Surrogate-model predictions

Calculations on the nearest-neighbour pair of W occupying one Ga site and one Cl atom in place of a host N atom in wurtzite GaN in P63mc with ML-estimated HSE06 yield a binding energy, neutral complex from neutral partners of 0.94 eV.
Calculations on interstitial Mo diffusion in ZrO2 in P42/nmc (tetragonal, charge +6) with ML-r2SCAN yield a diffusion barrier of 3.14 eV.